Bi(0001) on LiGaO2(010) (β-NaFeO2 structure) by ML-r2SCAN+rVV10 (remark: this method failed a lab check) -> interfacial work of separation 0.40 J/m²